Estimated by a model fitted to DFT

According to ML-estimated r2SCAN+rVV10, a film of monoclinic Ga2Se3(010) on orthorhombic AgCuS(110) has a work per unit area to separate the interface into two free surfaces of 0.55 J m⁻².
At the ML-estimated r2SCAN+rVV10 level, P213 PtAl(111) on P63/mmc AlTi4N3(0001) shows a work per unit area to separate the interface into two free surfaces of 4.63 J m⁻².
According to ML-estimated r2SCAN+rVV10, Al(001) deposited on ZnF2(100) (rutile type) (remark: this method has passed no lab check, and failed one on pairs that react) has a reversible work per unit area to separate the interface into two free surfaces of 1.18 J m⁻².
According to ML-estimated r2SCAN+rVV10, Fm-3m PaN(100) on Im-3m Na(100) has a work per unit area to separate the interface into two free surfaces of 0.54 J m⁻².
According to ML-estimated r2SCAN+rVV10, R-3 La4Ti3O12(01-12) on R-3 NaBiO3(0001) has a work per unit area to separate the interface into two free surfaces of 1.28 J m⁻².
According to ML-estimated r2SCAN+rVV10, a film of antiperovskite Ti3AlN(110) on cubic Cs2TeCl6(110) (remark: this method failed a lab check: work of separation) has a work per unit area to separate the interface into two free surfaces of 2.45 J m⁻².
At the ML-estimated r2SCAN+rVV10 level, Fm-3m DyH2(111) on P-3m1 CaMg2As2(0001) (remark: this method failed a lab check: work of separation) shows a work per unit area to separate the interface into two free surfaces of 0.86 J m⁻².
At the ML-estimated r2SCAN+rVV10 level, Fm-3m Pd(110) on Fm-3m Pt(100) shows a work per unit area to separate the interface into two free surfaces of 4.01 J m⁻².
At the ML-estimated r2SCAN+rVV10 level, I4/mmm TiAl3(112) on P21/c MoO2(10-1) shows a work per unit area to separate the interface into two free surfaces of 2.77 J m⁻².
At the ML-estimated r2SCAN+rVV10 level, a film of rhombohedral Pt3Te4(0001) on NiAs-type RhTe(10-10) shows a work per unit area to separate the interface into two free surfaces of 0.42 J m⁻².
According to ML-estimated r2SCAN+rVV10, a film of bcc Nb(100) on tetragonal K2PtCl4(001) (remark: this method failed a lab check: work of separation) has a work per unit area to separate the interface into two free surfaces of 2.15 J m⁻².
At the ML-estimated r2SCAN+rVV10 level, a film of rutile IrO2(100) on fcc Rh(111) shows a work per unit area to separate the interface into two free surfaces of 2.89 J m⁻².
According to ML-estimated r2SCAN+rVV10, a film of cubic YB6(110) on β-Mo2N(001) has a work per unit area to separate the interface into two free surfaces of 3.14 J m⁻².
According to ML-estimated r2SCAN+rVV10, a film of α-Ga(100) on B2 TbMg(100) has a work per unit area to separate the interface into two free surfaces of 2.63 J m⁻².
According to ML-estimated r2SCAN+rVV10, P63/mmc Ti3SiC2(0001) on Fm-3m Rb2Se(110) (remark: this method failed a lab check: work of separation) has a work per unit area to separate the interface into two free surfaces of 1.09 J m⁻².
At the ML-estimated r2SCAN+rVV10 level, a film of cubic SrTl(110) on cubic FeRh(100) shows a work per unit area to separate the interface into two free surfaces of 2.53 J m⁻².